Formula	Symmetry	System	Method	Remark	Result
amorphous Ge57Y33Hf10 oxide	-	-	ML-r2SCAN+rVV10	a learned potential made the glass	Young's modulus 92 GPa
amorphous P39Ni31Zr30	-	-	ML-r2SCAN	a learned potential made the glass	density 6.26 g/cm³
amorphous Bi2O3-doped SiO2 (15.6 mol% Bi2O3)	-	-	ML-r2SCAN+rVV10	a learned potential made the glass	formation energy -2.59 eV/atom
(100) Ti2ZrZn3N6 surface	Cmc2_1, #36	from the bulk band edges	ML-r2SCAN	-	ionization energy 4.80 eV
TbBS3	Pna2_1, #33	-	ML-r2SCAN	-	mean electron effective mass 2.31 m_e
LiCl(100) on an AlN(11-20) substrate	-	-	ML-r2SCAN+rVV10	this method failed a lab check	work of separation 1.23 J/m²
GaN0.5625Sb0.4375/In0.0625Ga0.9375As on InP(001)	-	-	ML-HSE06+SOC	this method failed a lab check	electron barrier from the first layer into the second -0.35 eV
amorphous Ge20Sb21Se47Te12	-	-	ML-HSE06	a learned potential made the glass	estimated gap without tail states 1.81 eV
amorphous Bi0.85In0.15O1.5	-	-	ML-r2SCAN+rVV10	a learned potential made the glass	formation energy -1.34 eV/atom
P42/nmc ZrO2(101) on P-62m CaAgAs(10-10)	-	-	ML-r2SCAN+rVV10 with HSE06 band edges	-	valence offset (film less substrate) -4.56 eV
(100) SnLuF7 surface	P2_1, #4	from the bulk band edges	ML-r2SCAN	-	ionization energy 11.02 eV
Hf2N2S	P-3m1	F on S's site	ML-r2SCAN with HSE06 band edges	further charges may be stable	transition level above valence band (+1/0) 1.76 eV
Sr2ZnBaO4	P-62c, #190	carriers: electrons	ML-HSE06 with spin-orbit coupling where it matters, over all directions	-	mean electron effective mass 0.47 m_e
(111) Ge64O surface	P-43m, #215	-	ML-PBEsol	-	surface energy 1.09 J/m2
Sn3Ni3Co2Fe12Mg	R-3, #148	-	ML-r2SCAN	-	plasma frequency 4.23 eV
2L-NiS	-	-	ML-r2SCAN+rVV10	this method failed a lab check	work of separation 0.454 J/m²